ML estimates for known or invented materials.

niobium tungsten telluride Nb3WTe4 [Pm] / ML-r2SCAN / largest principal plasma frequency 2.42 eV
Sr2Sn2Al [C2/m] / ML-r2SCAN / largest principal plasma frequency 2.32 eV
strontium palladium germanide Sr2Pd2Ge [Immm] / ML-r2SCAN / largest principal plasma frequency 5.41 eV
intermetallic Cu2CrGa [I4/mmm] / ML-r2SCAN / largest principal plasma frequency 4.62 eV
intermetallic BaNi2Sn2 [P21/m] / ML-r2SCAN / largest principal plasma frequency 4.20 eV
BaGa4Sb2 [P42/mnm] / ML-r2SCAN / largest principal plasma frequency 4.36 eV
Ca3SiN3 [Cmce] / ML-r2SCAN+rVV10 / largest principal plasma frequency 2.63 eV
yttrium copper antimonide YCuSb2 [P4/nmm] / ML-r2SCAN / largest principal plasma frequency 5.78 eV
intermetallic Rh2CrMn [I4/mmm] / ML-r2SCAN / largest principal plasma frequency 4.25 eV
scandium indium iridium nitride ScIn5Ir2N2 [P-6m2] / ML-r2SCAN / largest principal plasma frequency 4.79 eV
praseodymium nickel silver phosphide PrNiAgP2 [P4/nmm] / ML-r2SCAN / largest principal plasma frequency 3.69 eV
strontium platinum indium silicide Sr2Pt3InSi4 [P-4m2] / ML-r2SCAN / largest principal plasma frequency 5.53 eV
InSc6Al [Amm2] / ML-r2SCAN / largest principal plasma frequency 1.97 eV
intermetallic CaYAg2Al2 [P-3m1] / ML-r2SCAN / largest principal plasma frequency 4.86 eV
intermetallic SrMg3In [Pmmm] / ML-r2SCAN / largest principal plasma frequency 4.88 eV
intermetallic Sr2Pd4Ga3Bi [P-4m2] / ML-r2SCAN / largest principal plasma frequency 4.97 eV
intermetallic La2SrPd9 [P4/mmm] / ML-r2SCAN / largest principal plasma frequency 4.11 eV
VGeTe7As2Se6 [P4mm] / ML-r2SCAN+rVV10 / largest principal plasma frequency 2.57 eV
strontium vanadium lithium phosphide Sr2VLiP2 [P-6m2] / ML-r2SCAN / largest principal plasma frequency 1.79 eV
intermetallic Mg2PdGa3 [Pmm2] / ML-r2SCAN / largest principal plasma frequency 7.85 eV
Ca2PtAgTe2 [P-6m2] / ML-r2SCAN / largest principal plasma frequency 3.46 eV
hafnium mercury carbide Hf3Hg2C2 [R-3m] / ML-r2SCAN / largest principal plasma frequency 4.65 eV
Sn2Ag3Cu3TaTh [R3m] / ML-r2SCAN / largest principal plasma frequency 3.06 eV
Y4Si2Sb [I4/mmm] / ML-r2SCAN / largest principal plasma frequency 2.40 eV